ML estimates

## Pd(111) on CoSi2(110) (fluorite structure)
ML-r2SCAN+rVV10 results
remark: this method failed a lab check
separation work: 4.3 J m-2